Estimates for ideal, clean interfaces

1. I4/mmm Th2N2Te(103) on Fm-3m Li3Sb(111): surrogate r²SCAN+rVV10 W_sep 0.8 J/m2
2. SnO2(110)/Rb2O(110) interface: surrogate r²SCAN+rVV10 W_sep 1.65 J/m2
3. Fm-3m Li2O(111) on Pnma LaFeO3(110): surrogate r²SCAN+rVV10 W_sep 0.92 J/m2
4. Ge2Sb2Te5(0001)/KCuO2(010) interface: surrogate r²SCAN+rVV10 W_sep 0.15 J/m2
5. I4/mcm Ta5Si3(110) on I4/mmm NbPd3(112): surrogate r²SCAN+rVV10 W_sep 4.16 J/m2
6. PtSi(101)/In(001) interface: surrogate r²SCAN+rVV10 W_sep 2.01 J/m2
7. Li2CeP2(0001)/TlErS2(0001) interface: surrogate r²SCAN+rVV10 W_sep 0.43 J/m2
8. NbSi2(0001)/cubic CdS(110) interface: surrogate r²SCAN+rVV10 (remark: this method failed a lab check: work of separation) W_sep 1.24 J/m2
9. film of Sn(100) on B-terminated CuAl2-type W2B(001): surrogate r²SCAN+rVV10 (remark: this method has passed no lab check, and failed one on pairs that react) W_sep 1.73 J/m2
10. Cr3Si(110)/ErSb(100) interface: surrogate r²SCAN+rVV10 W_sep 2.84 J/m2
11. Nb5Si3(100)/Ho(10-10) interface: surrogate r²SCAN+rVV10 W_sep 3.34 J/m2
12. Sr2NBr(0001)/Si(111) interface: surrogate r²SCAN+rVV10 W_sep 0.88 J/m2